Machine-learning estimates (not simulated directly):

Crystal & Space group & Case & Method & Remark & Result \\
\hline
F$\bar{4}$3m AlAs(111)A/F$\bar{4}$3m AlAs(110) interface & - & - & ML-r2SCAN+rVV10 & this method failed a lab check & interface separation energy 1.30 J m-2 \\
amorphous Sc$_{0.6}$Ga$_{0.4}$O$_{1.5}$ in contact with Si & - & - & ML-r2SCAN with hybrid band edges & a learned potential made the glass; this method failed a lab check & conduction band offset (CBO, barrier for electrons) 0.97 eV \\
In$_{4}$W$_{6}$N$_{9}$ & P6$_{3}$/mmc & - & ML-r2SCAN+rVV10 & - & modulus of rigidity 107 GPa \\
CaAg2WS4 & P-1 & (001) surface & ML-r2SCAN+rVV10 & - & E$_{vac}$ − E$_{VBM}$ 5.20 eV \\
amorphous Si$_{0.44}$Y$_{0.42}$Ti$_{0.14}$O$_{1.131}$N$_{0.44}$ & - & - & ML-r2SCAN & a learned potential made the glass & estimated band gap (tail states included) 2.51 eV \\
P4/nmm BiOCl(001)/Cmce CoGe$_{2}$(110) interface & - & - & ML-r2SCAN+rVV10 & this method failed a lab check & interface separation energy 0.41 J m-2 \\
Tl2ZrGeTe4 & I-42m & - & ML-r2SCAN+rVV10 & - & effective mass of holes 0.47 m_0 \\
K2PdS8O26 & P-1 & Pd on K's site & ML-DD-RSH-CAM & further charges may be stable & E(0/+1) - E$_{VBM}$ 3.54 eV \\
Cmcm V2B3(010) on I-42d SiO2(001) & - & - & ML-r2SCAN+rVV10 with HSE06 band edges & this method failed a lab check & n-SBH 3.14 eV \\
HfC/AlGaN$_{2}$(000$\bar{1}$) contact & - & - & ML-r2SCAN & - & interfacial energy γ -0.30 J m-2 \\
TaSnAsO$_{6}$ & P$\bar{3}$1c & (10$\bar{1}$1) face & ML-r2SCAN+U & - & E$_{vac}$ − E$_{VBM}$ 6.37 eV \\
La2ScAlO6 & P21/c & temperature: 300 & ML-r2SCAN & - & average lattice thermal conductivity κ$_{L}$ at room temperature without isotope scattering (Boltzmann transport equation, r2SCAN) 5.0 W/m-K \\
BaSc$_{13}$ & P$\bar{3}$ & - & ML-r2SCAN & - & modulus of rigidity 26.3 GPa \\
Tl$_{3}$AuO$_{6}$ & P$\bar{1}$ & - & ML-r2SCAN & - & plasma frequency 0.95 eV \\
FePd3Pt2 & P21/m & (001) surface & ML-RPBE & - & ΔE$_{ads}$(CO) at the RPBE level -1.25 eV \\
NaErO$_{2}$ & R$\bar{3}$m & neutral vacant Na site, under sodium-rich conditions & ML-r2SCAN & - & E$_{f}$ 4.61 eV \\